Estimates, from a fitted model

# ML-estimated shear modulus G [GPa]; ML-estimated linear thermal expansion coefficient [10⁻⁶/K]; ML-estimated formation enthalpy [eV/atom]; ML-estimated Young modulus [gigapascals]
ZrO0.7425C0.2475, 112 8.4 -2.51 280
digallium monoxide, 34.5 16.6 -1.06 86
cubic Co0.94O0.97Au0.03 (Fm-3m), 64 12.3 -1.24 167
orthorhombic YbHO2 (Pmn21), 56 10.4 -2.79 146
europium tantalate, 75 6.4 -3.44 195
Li2Ta, 22.8 20.3 0.15 56
Mo5SiC2, 130 7.1 -0.23 342
YGa2Ge, 40.0 16.7 -0.60 104
Sb0.1Os0.9, 185 5.5 0.02 462
In0.0094Fe0.9336O, 49.5 13.6 -1.44 136
Si2Pd, 46.9 11.2 -0.33 129
Er2Si4Pt3, 66 10.6 -1.06 177
Ca0.98Sr0.02CO3, 34.0 20.5 -2.53 83
Dy2Cu2O5 (Pna21), 52 6.3 -2.53 141
ScInF6, 23.3 25.0 -3.52 46.2
SnV, 66 11.3 -0.17 164
tetragonal SrNi2O2 (I4/mmm), 40.8 15.3 -1.58 105
InFe, 42.1 16.2 0.02 113
NbSbMo2O8, 75 6.4 -2.15 193
Mn0.08Al1.7Zn0.74In0.3Fe0.18O4, 91 6.3 -2.84 238
Na2HgGeTe4, 8.1 26.6 -0.50 20.9
LaGa0.44Ni4.56, 56 12.0 -0.31 154
Er5Pd2Cd, 20.6 14.0 -0.63 57
Cr17.25Al5.75C6, 110 9.4 -0.13 274
Ca2.99Mg0.01Fe1.99Al0.01Si3O12, 89 6.8 -2.99 221
Sr3CoAs2F18, 19.3 19.8 -2.99 48.0
Al0.96Ga0.04, 30.0 21.5 -0.05 82
Y2AlC (P63/mmc), 51 9.8 -0.54 126
Mn0.98Mg0.01Ba0.008Ca0.002CO3, 47.4 13.2 -1.87 115
Fe0.47Ni0.53, 78 11.8 -0.06 201
H4O6SSr, 15.2 22.9 -1.75 38.8
CdRu(GaO3)2, 54 6.8 -1.68 148